Calculated results with some random noise added

crystal  symmetry  system  method  remark  result
diamond-cubic Ge  Fd-3m  S on Ge's site next to a vacancy of Ge  approximate hybrid DFT (HSE06)  -  acceptor level (0/-) below E_c 0.22 eV
GaN  -  Ca–C defect pair (Ca_Ga–C_N)  approximate hybrid DFT (HSE06)  -  complex binding energy (> 0 is attractive) for (C_N-Ca_Ga)²⁻ formed from C_N⁻ + Ca_Ga⁻ -1.58 eV
fluorite CaF2  -  vacancy–O defect pair (V_F–O_F)  approximate hybrid DFT (HSE06)  -  complex binding energy (> 0 is attractive) for (O_F-V_F)²⁻ formed from O_F⁻ + V_F⁻ -0.58 eV
HfO2  Pca2_1  vacancy–F defect pair (V_Hf–F_O)  approximate hybrid DFT (HSE06)  the host may rearrange around F_O–v_Hf(0); F_O–v_Hf can rearrange into a lower defect; v_Hf(0) can rearrange into a lower defect; the host may rearrange around v_Hf(0); v_Hf can rearrange into a lower defect  complex binding energy (> 0 is attractive) for neutral defects 5.36 eV
rutile SnO2  -  In–Ga defect pair (In_Sn–Ga_Sn)  approximate hybrid DFT (HSE06)  -  complex binding energy (> 0 is attractive) for (Ga_Sn-In_Sn)²⁻ formed from Ga_Sn⁻ + In_Sn⁻ -0.73 eV
rutile GeO2  P4_2/mnm  H–Sb defect pair (H_i–Sb_Ge)  approximate hybrid DFT (HSE06)  -  complex binding energy (> 0 is attractive) for neutral defects -0.52 eV
ordered zinc-blende Si0.5Ge0.5  F-43m  Br hopping between interstitial positions, q=-1  approximate hybrid DFT (HSE06)  -  E_m (3D) 1.44 eV
ordered Hf0.5Zr0.5O2  Pc  Ta–N defect pair (Ta_Hf–N_O), ordered alloy  approximate hybrid DFT (HSE06)  -  transition level (2+/0) above E_v 1.3 eV
Si  -  O–Pt defect pair (O_i–Pt_Si)  approximate hybrid DFT (HSE06)  -  complex binding energy (> 0 is attractive) for E_F at the CBM 0.56 eV
β-Ga2O3  C2/m  Al on Ga's site next to Ti on Ga's site  approximate hybrid DFT (HSE06)  -  complex binding energy (> 0 is attractive) for (Al_Ga-Ti_Ga)⁰ formed from Al_Ga⁰ + Ti_Ga⁰ 0 eV
hexagonal BN  -  O–O defect pair (O_N–O_N)  approximate hybrid DFT (HSE06)  the host may rearrange around O_N–O_N(-2)  complex binding energy (> 0 is attractive) for (O_N-O_N)²⁻ formed from O_N⁻ + O_N⁻ 2.8 eV
4H-SiC  P6_3mc  C self-interstitial paired with a substitutional vanadium impurity at the Si site  approximate hybrid DFT (HSE06)  at or just beyond a band edge in HSE06  double acceptor level (-/2-) above E_v 2.64 eV
orthorhombic Si2N2O  Cmc2_1  Zr hopping between interstitial positions, q=+2, unpaired electrons: 2  approximate DFT (r2SCAN)  -  [0 0 1] migration barrier 1.58 eV
zircon-type HfSiO4  -  Ti–La defect pair (Ti_Hf–La_Hf)  approximate hybrid DFT (HSE06)  -  complex binding energy (> 0 is attractive) for neutral defects 0.92 eV
alpha-quartz SiO2  P3_221  O vacancy (V_O)  approximate hybrid DFT (HSE06)  at or just beyond a band edge in HSE06  double acceptor level (-/2-) above E_v 8.03 eV
β-Si3N4  P63/m  C on Si's site next to O on N's site  approximate hybrid DFT (HSE06)  C_Si–O_N(-7) can rearrange into a lower defect; the host may rearrange around C_Si–O_N(-7); C_Si–O_N(-7) may not be converged; some electrons of C_Si–O_N(-7) may be the host's own; C_Si(-4) can rearrange into a lower defect; some electrons of C_Si(-4) may be the host's own; C_Si(-4) may not be converged; the host may rearrange around O_N(-3); some electrons of O_N(-3) may be the host's own  complex binding energy (> 0 is attractive) for (C_Si-O_N)⁷⁻ formed from C_Si⁴⁻ + O_N³⁻ 0.55 eV
GaP  -  Sn hopping between interstitial positions, q=0  approximate DFT (r2SCAN)  -  E_m (3D) 0.78 eV
bixbyite In2O3  Ia-3  Zn on In's site next to Zn on In's site  approximate hybrid DFT (HSE06)  -  transition level (0/2-) above E_v 2.04 eV
molybdenite (MoS2)  P6_3/mmc  Se–N defect pair (Se_S–N_S)  approximate hybrid DFT (HSE06)  N_S–Se_S(-1) has its parts in two layers  complex binding energy (> 0 is attractive) for E_F at the CBM 0.03 eV
cubic Y2O3  Ia-3  F on O's site next to Hf on Y's site  approximate hybrid DFT (HSE06)  -  acceptor level (0/-) above E_v 5.5 eV
GaAs  -  S–N defect pair (S_As–N_As)  approximate hybrid DFT (HSE06)  -  complex binding energy (> 0 is attractive) for (N_As-S_As)⁺ formed from N_As⁰ + S_As⁺ -0.12 eV
alpha-Al2O3  -  Ti–Ge defect pair (Ti_Al–Ge_Al)  approximate hybrid DFT (HSE06)  some electrons of Ge_Al–Ti_Al(-3) may be the host's own  triple acceptor level (2-/3-) below E_c -0.49 eV
zinc-blende InP  F-43m  S on P's site next to Si on In's site  approximate hybrid DFT (HSE06)  at or just beyond a band edge in HSE06  donor level (+/0) above E_v 1.41 eV
wurtzite AlN  P63mc  Ga on Al's site next to a vacancy of Al  approximate hybrid DFT (HSE06)  Ga_Al–v_Al can rearrange into a lower defect; v_Al can rearrange into a lower defect  complex binding energy (> 0 is attractive) for (Ga_Al-V_Al)²⁻ formed from Ga_Al⁰ + V_Al²⁻ 0.24 eV